Estimates, from a fitted model

For each compound: ML-estimated formation energy [eV/atom]; ML-estimated bulk modulus B [GPa]; ML-estimated melting point [kelvin]; ML-estimated coefficient of linear thermal expansion [10⁻⁶ K⁻¹]
Co2Gd5 | -0.16, 43.0, 1031, 15
Cs3C2I11 | -0.54, 8.6, 589, 42
GaH3N2 | -0.36, 35.2, 766, 14
BSeCl | -0.56, 10.6, 467, 24
KCs$_3$BH$_7$ | -0.35, 12.5, 689, 32
LaAl3(PO3)4 | -2.93, 71, 1284, 9
Fe$_4$Se$_5$ | -0.34, 31.9, 1064, 24
Si$_3$MgHgO$_8$ | -2.74, 104, 1412, 4.9